These calculated values have been blurred a little, so none is exact

Crystal & Space group & System & Theory & Remark & Result \\
\hline
2H-WS2 & P63/mmc & C on S's site next to a vacancy of W & approximate HSE06 & - & E_B (neutral) 1.79 eV \\
SiC & - & Sb_Si with a neighbouring V_Si in the +1 charge state, 4H, unpaired electrons: 2 & approximate r2SCAN & - & migration enthalpy (within the (0 0 1) plane) 6.09 eV \\
θ-Al2O3 & C2/m & 1NN complex of an empty O lattice site with Ga substituting for Al & approximate HSE06 & Ga_Al–v_O(+2) has rearranged away from the named sites & binding energy (positive if they attract) (Ga_Al(0) + v_O(+2) → Ga_Al–v_O(+2)) 0.09 eV \\
monoclinic ZrO2 & - & first-neighbour pair formed by substitutional C on the O site and Sc substituting for Zr & approximate HSE06 & - & transition level for +1/-3 relative to the VBM 3.13 eV \\
hexagonal La2O3 & P-3m1 & 1NN complex of Hf on the La sublattice with the N_O substitutional defect & approximate HSE06 & a level of Hf_La–N_O(-1) may be missing & 0/-1 thermodynamic level (from VBM) 4.87 eV \\
c-Si & - & C on Si's site next to N on Si's site & approximate HSE06 & - & binding energy evaluated at the conduction band's bottom 0.85 eV \\
wurtzite BeO & - & extra H atom between lattice sites in the first coordination shell of a single H interstitial & approximate HSE06 & - & binding energy (positive if they attract) (H_i(-1) + H_i(-1) → H_i–H_i(-2)) -0.39 eV \\
cuprite Cu2O & - & complex of a Mg_Cu substitution and substitutional zinc on the copper sublattice & approximate HSE06 & the host may rearrange around Mg_Cu–Zn_Cu(0); the host may rearrange around Mg_Cu–Zn_Cu(-1); at or just beyond a band edge in HSE06 & 0/-1 level relative to the VBM 1.94 eV \\
zinc-blende GaSb & F-43m & gallium on the antimony site & approximate HSE06 & Ga_Sb(-1) may not be converged & -1/-2 level, VBM-referenced 0.33 eV \\
wurtzite GaN & - & Sc on Ga's site next to interstitial Ga & approximate HSE06 & the host may rearrange around Sc_Ga–Ga_i(0) & charge-neutral pair binding energy 0.73 eV \\
alpha-quartz SiO2 & P3221 & C_O substitutional defect adjacent to P occupying one Si site & approximate HSE06 & C_O–P_Si(-1) is lower with its parts further apart & (0/-1) level measured from the valence band maximum 5.05 eV \\
monoclinic HfO2 & - & complex of Sr at a site normally held by Hf and W on the Hf sublattice at nearest-neighbour separation & approximate HSE06 & - & binding energy associated with Sr_Hf(-2) + W_Hf(0) → Sr_Hf–W_Hf(-2) 0.02 eV \\
c-BN & - & nearest-neighbour pair of the Si-on-B substitution and a vacant N site & approximate HSE06 & v_N can rearrange into a lower defect & defect-pair binding energy for Si_B(0) + v_N(-1) → Si_B–v_N(-1) 6.06 eV \\
zinc-blende CdTe & - & complex of the Ga_Cd substitutional defect and In occupying one Cd site at nearest-neighbour separation & approximate HSE06 & - & charge-neutral pair binding energy -0.23 eV \\
wurtzite AlN & P63mc & Hf on Al's site next to Sc on Al's site & approximate HSE06 & - & binding energy (positive if they attract) (Hf_Al(+1) + Sc_Al(0) → Hf_Al–Sc_Al(+1)) -0.49 eV \\
zinc-blende ZnSe & - & interstitial Cr atom in the +2 charge state, unpaired electrons: 4 & approximate HSE06 & - & diffusion barrier (in all three dimensions) 0.18 eV \\
β-Ga2O3 & - & complex of Ti on the Ga site and a Zr atom occupying a Ga site & approximate HSE06 & - & binding energy (positive if they attract) (Ti_Ga(+1) + Zr_Ga(+1) → Ti_Ga–Zr_Ga(+2)) -0.64 eV \\
bixbyite In2O3 & - & Mo substituting for In paired with N on the O site & approximate HSE06 & the host may rearrange around Mo_In–N_O(+4) & binding energy (positive if they attract) (Mo_In(+3) + N_O(+1) → Mo_In–N_O(+4)) -0.23 eV \\
zircon-type HfSiO4 & - & vacant oxygen site & approximate HSE06 & - & E(0/-2) − E_VBM 6.02 eV \\
germanium & - & complex of indium on the germanium site and a missing germanium atom & approximate HSE06 & - & energy of the -2/-3 transition above the valence band top 0.54 eV \\
Ta & - & Mo substituting Ta and migrating via a Ta vacancy, bcc & approximate r2SCAN & - & migration energy (in all three dimensions) 1.62 eV \\
cubic BAs & F-43m & vacant B site & approximate HSE06 & - & thermodynamic -2/-3 level above the valence band 1.83 eV \\
2H-WSe2 & P63/mmc & Re_W-V_Se complex & approximate HSE06 & the donor level of Re_W is probably too deep & binding energy, neutral complex from neutral partners 1.2 eV \\
TiO2 & P42/mnm & vacancy-mediated S_O (V_O partner) carrying total charge +2, rutile & approximate HSE06 & - & migration energy (within the (0 0 1) plane) 1.6 eV \\
CaF2 & Fm-3m & Ge atom at an interstitial site, q = +2, fluorite-type & approximate r2SCAN & r2SCAN's barrier changed by -0.34 eV from the smaller supercell to the larger, so it may not be converged in the cell's size & migration enthalpy (in all three dimensions) 2.4 eV \\
β-Si3N4 & - & C on N's site next to C on Si's site & approximate HSE06 & - & transition level above valence band (-1/-3) 4.55 eV \\
CuAu-type InGaAs2 & - & S_As-H_i complex, an ordered alloy & approximate HSE06 & - & binding energy (positive if they attract) (S_As(+1) + H_i(+1) → S_As–H_i(+2)) -0.43 eV \\
ZrSiO4 & - & -1 state of mobile interstitial F, zircon-type & approximate r2SCAN & - & kinetic barrier to long-range diffusion (along [0 0 1]) 0.15 eV \\
Y2O3 & - & Ta on interstitial sites with charge +5, bixbyite & approximate r2SCAN & r2SCAN's barrier changed by -0.42 eV from the smaller supercell to the larger, so it may not be converged in the cell's size; In r2SCAN a form with the displaced host atom further from the guest, or the host further rearranged, lies up to 0.8 eV below the lowest compact form & migration barrier (in all three dimensions) 2.42 eV \\
cubic Sc2O3 & - & substitutional silicon on the scandium sublattice & approximate HSE06 & - & thermodynamic charge transition level (+1/-1) from the valence band 5.09 eV \\
sinoite (Si2N2O) & - & B on Si's site next to F on O's site & approximate HSE06 & the host may rearrange around F_O(0) & binding energy (positive if they attract) (between neutral defects) 6.65 eV \\
HfZrO4 & Pc & W substituting for Hf next to Y substituting for Zr, an ordered alloy & approximate HSE06 & - & -1/-2 ionization level above the VBM 4.75 eV \\